1. Sr2Mg(BO3)2 (R-3m): ML-r2SCAN+rVV10 K_0 115 GPa
2. ScAgO2 (P-421m): ML-r2SCAN and r2SCAN+rVV10 electronic dielectric constant 5.5
3. Cd2Sn2GeTe3SeS (P3m1), Te vacancy: ML-HSE (remark: further charges may be stable) (0/1−) CTL above the VBM 0.7 eV
4. fcc Pt(111)/monoclinic Cu2GeS3(010): ML-r2SCAN+rVV10 with HSE06 band edges (remark: this method failed a lab check) Schottky barrier Φ_n 0.4 eV
5. Im-3m Fe(100) on Cc Cu2SnS3(010): ML-r2SCAN+rVV10 with HSE06 band edges (remark: this method failed a lab check) Schottky barrier Φ_n 0.0 eV
6. (50-1)-oriented In2SbPd5Pt10 surface (P2/m): ML-r²SCAN vacuum work function 5.1 eV
7. FeRuW2 (Pmma): ML-r²SCAN ρ(300 K) 24 micro-ohm cm
8. POCl2F (P21/c), point defect V_O: ML-HSE (remark: further charges may be stable) (0/1−) CTL above the VBM 5.7 eV
9. Hf2ZrCu4Ge4 (Immm): ML-r²SCAN unscreened plasma frequency 3.7 eV
10. In0.5Ga0.5As0.9375Sb0.0625/In0.5Al0.3125Ga0.1875As on InP(001): ML-HSE06 with spin–orbit coupling (remark: this method failed a lab check) ΔE_c (second layer relative to the first layer) 0.3 eV
11. Sr2Ge2Sn (Cmmm): ML-r²SCAN heat of formation -0.6 eV per atom
12. V5Ta4Rh (P4/mmm): ML-r²SCAN unscreened plasma frequency 4.7 eV
13. a-Sb26Te26Se48 (at.%): an ML model of a learned potential ρ 5.4 g/cm^3
14. Nb5N6 (P63/mcm): ML-r²SCAN ρ(300 K) 149 micro-ohm cm
15. (10-12)-oriented Y2SiC surface (P63/mmc): ML-r²SCAN vacuum work function 2.8 eV
16. Ti3Nb2Mn5 (P4/mmm), (107) surface: ML-r²SCAN surface formation energy 2.2 J m-2
17. Be3Al5GaP3N9 (P1), temperature: 300: ML-r²SCAN isotopically pure average lattice thermal conductivity at room temperature (r2SCAN, BTE) 56 W/m·K
18. La3CuZn2 (Cmmm): ML-r²SCAN heat of formation -0.2 eV per atom
19. (111)-oriented RuAu2Al7 surface (P4/mnc): ML-r²SCAN vacuum work function 4.2 eV
20. Sr7Ca5Cd12As16 (P-3m1): ML-G0W0 with spin-orbit coupling predicted bandgap 1.0 eV
21. a-SiO2–Al2O3–Sc2O3 (91.9 mol% SiO2, 4.3 mol% Al2O3, 3.8 mol% Sc2O3): ML-HSE (remark: a learned potential made the glass) predicted band gap including tail states 6.0 eV
22. K3Sr2PaS6 (C2/m): ML-r2SCAN+rVV10 effective mass of holes 3 mₑ
23. Sc5Al2GePdPt2 (I-4): ML-r²SCAN K_0 110 GPa
24. Co(Pb4H4N8)(SPbN)2·2H2O (P-1): ML-r2SCAN and r2SCAN+rVV10 ε_s 22